## Sr2RhSn3 (P6/mmm)
ML-DFT (r2SCAN) results
maximum ρλ over the transport axes: 36.7 ×10⁻¹⁶ Ω m²

## monoclinic Ba₃MgRh₃ (C2/m)
ML-DFT (r2SCAN) results
maximum ρλ over the transport axes: 52 ×10⁻¹⁶ Ω m²

## tetragonal SbSn₂Tl (P4/mmm)
ML-r2SCAN+rVV10 results
maximum ρλ over the transport axes: 10.6 ×10⁻¹⁶ Ω m²

## orthorhombic InSbSi (Imm2)
ML-r2SCAN+rVV10 results
maximum ρλ over the transport axes: 417 ×10⁻¹⁶ Ω m²

## orthorhombic Mn₄Nd₃Sn₄ (Immm)
ML-DFT (r2SCAN) results
maximum ρλ over the transport axes: 58 ×10⁻¹⁶ Ω m²

## monoclinic AuCaTa (C2/m)
ML-DFT (r2SCAN) results
maximum ρλ over the transport axes: 41.0 ×10⁻¹⁶ Ω m²

## monoclinic Ru₃Si₄Y₃Zn₂ (C2/m)
ML-DFT (r2SCAN) results
maximum ρλ over the transport axes: 34.3 ×10⁻¹⁶ Ω m²

## tetragonal CaIr₅Y₄ (P4/mmm)
ML-DFT (r2SCAN) results
maximum ρλ over the transport axes: 17.6 ×10⁻¹⁶ Ω m²

## tetragonal Al₆Hf₂LaPt₂Zn₄ (P4mm)
ML-DFT (r2SCAN) results
maximum ρλ over the transport axes: 53 ×10⁻¹⁶ Ω m²

## trigonal Ge₂Ru₃Zr (P3̄m1)
ML-DFT (r2SCAN) results
maximum ρλ over the transport axes: 97 ×10⁻¹⁶ Ω m²

## Ba3Pd2Sn7 (Cccm)
ML-DFT (r2SCAN) results
maximum ρλ over the transport axes: 49.0 ×10⁻¹⁶ Ω m²

## orthorhombic Mn₅Sn (Cmmm)
ML-DFT (r2SCAN) results
maximum ρλ over the transport axes: 20.5 ×10⁻¹⁶ Ω m²

## triclinic Cu₉NiZnZr₂ (P1̄)
ML-DFT (r2SCAN) results
maximum ρλ over the transport axes: 19.9 ×10⁻¹⁶ Ω m²

## orthorhombic PtS₂Ti (Pnma)
ML-DFT (r2SCAN) results
maximum ρλ over the transport axes: 250 ×10⁻¹⁶ Ω m²

## orthorhombic Al₂Au₅Co₉Ni₆Y₂ (Cmmm)
ML-DFT (r2SCAN) results
maximum ρλ over the transport axes: 23.1 ×10⁻¹⁶ Ω m²

## orthorhombic Au₁₀SrV₂ (Fmmm)
ML-DFT (r2SCAN) results
maximum ρλ over the transport axes: 39.4 ×10⁻¹⁶ Ω m²

## hexagonal AsAuC₂Nb₄ (P6̄m2)
ML-DFT (r2SCAN) results
maximum ρλ over the transport axes: 29.2 ×10⁻¹⁶ Ω m²

## monoclinic LaNi₈P₂ (C2/m)
ML-DFT (r2SCAN) results
maximum ρλ over the transport axes: 22.2 ×10⁻¹⁶ Ω m²

## Cu5AlTe4 (P-42m)
ML-DFT (r2SCAN) results
maximum ρλ over the transport axes: 129 ×10⁻¹⁶ Ω m²

## rhombohedral Ag₂As₅Sb₂Sc₆Te (R3m)
ML-DFT (r2SCAN) results
maximum ρλ over the transport axes: 161 ×10⁻¹⁶ Ω m²

## rhombohedral Pd₅Pt₄Ti (R3m)
ML-DFT (r2SCAN) results
maximum ρλ over the transport axes: 21.3 ×10⁻¹⁶ Ω m²

## tetragonal DyNi₄Rh₂ (I4/mmm)
ML-DFT (r2SCAN) results
maximum ρλ over the transport axes: 12.8 ×10⁻¹⁶ Ω m²

## tetragonal FeIn₂Ir₄Mg (P4/mmm)
ML-DFT (r2SCAN) results
maximum ρλ over the transport axes: 23.6 ×10⁻¹⁶ Ω m²

## tetragonal Nb₅Pd₄Zn (P4/mmm)
ML-DFT (r2SCAN) results
maximum ρλ over the transport axes: 16.3 ×10⁻¹⁶ Ω m²

## orthorhombic GePu (Pnma)
ML-DFT (r2SCAN) results
maximum ρλ over the transport axes: 48.6 ×10⁻¹⁶ Ω m²

## tetragonal AlCa₆Nb (I4/mmm)
ML-DFT (r2SCAN) results
maximum ρλ over the transport axes: 41.3 ×10⁻¹⁶ Ω m²

## tetragonal La₈Mn (I4/mmm)
ML-DFT (r2SCAN) results
maximum ρλ over the transport axes: 23.2 ×10⁻¹⁶ Ω m²

## CaCuAl3 (Pnma)
ML-DFT (r2SCAN) results
maximum ρλ over the transport axes: 47.0 ×10⁻¹⁶ Ω m²

## tetragonal Al₂Au₂NiPdTi₂ (P4̄m2)
ML-DFT (r2SCAN) results
maximum ρλ over the transport axes: 14.2 ×10⁻¹⁶ Ω m²

## Sr2NdLaS4 (P2/m)
ML-r2SCAN+rVV10 results
maximum ρλ over the transport axes: 24.3 ×10⁻¹⁶ Ω m²

## tetragonal AuLa₂Ni₃Sb₄ (P4̄m2)
ML-DFT (r2SCAN) results
maximum ρλ over the transport axes: 34.7 ×10⁻¹⁶ Ω m²

## Nb3Sn (Cmcm)
ML-DFT (r2SCAN) results
maximum ρλ over the transport axes: 21.4 ×10⁻¹⁶ Ω m²